Formula & Symmetry & Case & Functional & Remark & Result \\
\hline
CuSbSe2 & Pnma & (301) surface, from the bulk band edges & ML-HSE06 hybrid DFT & - & E_vac − E_VBM 5.3 eV \\
TbMgPt & P-62m & - & ML-r2SCAN meta-GGA & - & formation energy from the elements -1.0 eV per atom \\
dipotassium tetrasulfide & Pa-3 & T = 300 K & ML-r2SCAN meta-GGA & - & lattice contribution to thermal conductivity in the isotopically pure limit 0.7 W/m-K \\
LuBi15Zr8O40 & P1 & (110) surface & ML-r2SCAN meta-GGA & - & E_vac − E_VBM 5.4 eV \\
RhAs on a GaP(100) substrate & - & - & ML-r2SCAN with HSE06 band edges & this method failed a lab check & Ec − EF at the interface 1.3 eV \\
amorphous Si61Zr39 oxynitride with 44% N & - & - & ML-r2SCAN+rVV10 & a learned potential made the glass & per-atom formation energy -2.3 eV per atom \\
CaPdAl4 & Cmcm & (150) surface & ML-r2SCAN meta-GGA & - & vacuum work function 3.8 eV \\
1L-h-BN contacted by Co(0001) & - & - & ML-r2SCAN+rVV10 & - & unrelaxed interfacial cleavage energy 0.9 J/m^2 \\
Al0.0625Ga0.9375P0.1875Sb0.8125/In0.9375Al0.0625As0.6875Sb0.3125 heterostructure on AlP0.125Sb0.875(110) & - & - & ML-HSE06 + spin-orbit coupling & this method failed a lab check & band offset VBM(Al0.0625Ga0.9375P0.1875Sb0.8125) − VBM(In0.9375Al0.0625As0.6875Sb0.3125) 0.1 eV \\
TlSr2Ga3Po2S6 & P2/m & - & ML-r2SCAN meta-GGA & - & predicted band gap 1.4 eV \\
amorphous Sb13Ge4Si7Se76 & - & - & ML-r2SCAN+D3 & a learned potential made the glass & ΔE_form -0.1 eV per atom \\
60.3La2O3·27.6GeO2·12.1Al2O3 glass & - & - & ML-r2SCAN meta-GGA & a learned potential made the glass & static relative permittivity 21 \\
In2SnS5 & P1 & - & ML-r2SCAN+rVV10 & - & predicted band gap 1.7 eV \\
Sr3La3Al5Si8 & R3m & - & ML-r2SCAN meta-GGA & without LO-TO splitting & highest phonon wavenumber at q = 0 (without LO–TO splitting) 401 cm-1 \\
K2MnCo5Se12(001) surface & C2 & from the bulk band edges & ML-r2SCAN+rVV10 & - & E_vac − E_VBM 3.0 eV \\
Hf0.45Al0.34La0.12Ga0.09O0.314N0.941 glass & - & - & ML-r2SCAN meta-GGA & a learned potential made the glass & static relative permittivity 20 \\
MnSi10N2H8F3 & I222 & - & ML-r2SCAN+rVV10 & without LO-TO splitting & highest phonon wavenumber at q = 0 (without LO–TO splitting) 2388 cm-1 \\
BaMn3S4 & R-3m & Ba vacancy, in the growth that favours it most & ML-r2SCAN with HSE06 band edges & further charges may be stable & formation energy for EF in the middle of the band gap -0.5 eV \\
Mg2SeS & P-4m2 & - & ML-r2SCANh & without LO-TO splitting & highest phonon wavenumber at q = 0 (without LO–TO splitting) 339 cm-1 \\
Ba2TeSe & P4/mmm & - & ML-r2SCAN+rVV10 & - & effective mass of a hole (m*h) 0.7 m0 \\
BaIn3Ga & I4mm & Ba and Ga on each other's sites, charge: 0 & ML-r2SCAN meta-GGA & - & energy cost of swapping two nearby atoms 3.2 eV \\
NaAt·2H2O(001) surface & P-1 & - & ML-r2SCAN meta-GGA & - & surface energy per unit area 0.1 J/m^2 \\
SrCu2Al3 & P21 & - & ML-r2SCAN meta-GGA & - & electron-phonon resistivity at 300 K 21 μΩ·cm \\
BeAl2SiAs4 & I-42m & - & ML-DD-r2SCANH with spin-orbit coupling & - & predicted band gap 1.9 eV \\
ScNi2(111) on CoF2(100) & - & - & ML-r2SCAN+rVV10 with HSE06 band edges & this method failed a lab check & Ec − EF at the interface 2.2 eV \\
indium monoantimonide(100) surface & F-43m & from the bulk band edges & ML-HSE06 hybrid DFT & - & E_vac − E_VBM 4.6 eV \\
V3CrMn4 & P4/mmm & vanadium–chromium anti-site defect pair, charge: 0 & ML-r2SCAN meta-GGA & - & energy cost of swapping two nearby atoms 0.1 eV \\
amorphous SiO2/HfO2 interface modified by an oxide layer of 75 at.% Nb and 25 at.% Li on a cation basis & - & - & ML-r2SCAN meta-GGA & a learned potential made the glass; this method failed a lab check; the HfO2 is largely crystalline & ΔVth -0.43 V \\
MgCaO2 & R-3m & oxygen-site vacancy & ML-r2SCAN with HSE06 band edges & further charges may be stable & (+/0) charge transition level above the VBM 4.0 eV \\
TlGaO2(10-1) surface & P-1 & from the bulk band edges & ML-r2SCAN+U & - & E_vac − E_VBM 5.0 eV \\
Fe4SiNi4Pt3 & Cm & - & ML-r2SCAN meta-GGA & - & formation energy from the elements -0.3 eV per atom \\
amorphous Zr47Nb44Ti9 oxide & - & - & ML-r2SCAN+rVV10 & a learned potential made the glass & Young's modulus (Y) 106 GPa \\